Estimates, from a fitted model

# ML-estimated work function [eV]
MnSi1.8Bi0.2O5 | 4.95
Ba4KGe3Se10Cl | 4.43
CeAsSe4 | 4.81
Cs2SI6 | 4.84
Cs3P | 1.65
Nb2S | 4.05
V1.13Se1.21Te0.79 | 4.91
Bi2Sb4Te8S | 5.06